- Li$_{2}$Al$_{4}$Cu$_{2}$SiS$_{10}$ [I-4, No. 82]: ML-r2SCAN+rVV10 electron effective mass 0.7 m_e
- Ni$_{4}$Ta$_{7}$VO$_{24}$ [P1, No. 1]: ML-r2SCAN+U electron effective mass 10 m_e
- Sr$_{3}$Ga$_{3}$N$_{5}$ [P-1, No. 2]: ML-r2SCAN+rVV10 electron effective mass 0.25 m_e
- PbIBr$_{2}$ [C2/m, No. 12]: ML-r2SCAN electron effective mass 1.7 m_e
- CsLiAc$_{2}$O$_{4}$ [Cmcm, No. 63]: ML-r2SCAN+rVV10 electron effective mass 0.6 m_e
- Rb$_{4}$ZrTe$_{4}$ [P4$_{2}$/nmc, No. 137]: ML-r2SCAN+rVV10 electron effective mass 2.1 m_e
- TiAl$_{2}$GeAs$_{2}$O$_{12}$ [Cc, No. 9]: ML-r2SCAN+rVV10 electron effective mass 2.2 m_e
- YPdCl$_{5}$ [P-1, No. 2]: ML-r2SCAN electron effective mass 2.3 m_e
- HfNiGe [F-43m]: ML-r2SCAN electron effective mass 0.7 m_e
- Cs$_{2}$BaMgCuBr$_{8}$ [C2/m, No. 12]: ML-r2SCAN+U+rVV10 electron effective mass 10 m_e
- Zr$_{7}$SnO$_{16}$ [P-1, No. 2]: ML-r2SCAN electron effective mass 1.9 m_e
- Mg$_{2}$Mn$_{3}$O$_{8}$ [I4mm, No. 107]: ML-r2SCAN+U electron effective mass 1.4 m_e
- Y$_{2}$Ti$_{3}$Fe$_{2}$GeO$_{14}$ [C2, No. 5]: ML-r2SCAN+U electron effective mass 13 m_e
- SnMoO$_{4}$ [P2$_{1}$3, No. 198]: ML-r2SCAN electron effective mass 8 m_e
- SbAlO$_{3}$ [Cc, No. 9]: ML-r2SCAN+rVV10 electron effective mass 0.8 m_e
- LiPaF$_{6}$ [R-3, No. 148]: ML-r2SCAN electron effective mass 48 m_e
- Nd$_{2}$MgZrS$_{2}$O$_{12}$ [P-1, No. 2]: ML-r2SCAN electron effective mass 5 m_e
- CsRbCuWS$_{4}$ [Cm, No. 8]: ML-r2SCAN+rVV10 electron effective mass 4 m_e
- Cs$_{3}$Na$_{2}$ScCl$_{8}$ [P-3m1, No. 164]: ML-r2SCAN+rVV10 electron effective mass 12 m_e
- In3FePb4Se3SI4 [C2/m]: ML-r2SCAN+rVV10 electron effective mass 1.1 m_e
- Cs$_{3}$Mg$_{2}$CaCl$_{9}$ [P-3m1, No. 164]: ML-r2SCAN+rVV10 electron effective mass 0.4 m_e
- BeAl$_{4}$ZnS$_{8}$ [P3, No. 143]: ML-r2SCAN electron effective mass 0.5 m_e
- KVO(SO$_{4}$)$_{2}$ [P2$_{1}$2$_{1}$2$_{1}$, No. 19]: ML-r2SCAN electron effective mass 4 m_e
- LiGaGe$_{4}$O$_{10}$ [P2/c, No. 13]: ML-r2SCAN electron effective mass 0.3 m_e
- Cs8As2S [Immm]: ML-r2SCAN+rVV10 electron effective mass 0.3 m_e
- Ba$_{4}$NiSbO$_{8}$ [Pmc2$_{1}$, No. 26]: ML-r2SCAN+U electron effective mass 5 m_e
- Rb2PtTe2 [Immm]: ML-r2SCAN electron effective mass 0.5 m_e
- Cs$_{3}$KRe$_{2}$N$_{6}$ [Aem2, No. 39]: ML-r2SCAN electron effective mass 1.1 m_e
- CaMg9Si2Se12 [P2/c]: ML-r2SCAN+rVV10 electron effective mass 0.4 m_e
- RuONCl3 [Cmcm]: ML-r2SCAN electron effective mass 4 m_e
- GdSb$_{2}$O$_{4}$I [P4/mmm, No. 123]: ML-r2SCAN electron effective mass 0.24 m_e
- C$_{18}$H$_{14}$V$_{2}$O$_{4}$Zn [C2/c, No. 15]: ML-r2SCAN+rVV10 electron effective mass 13 m_e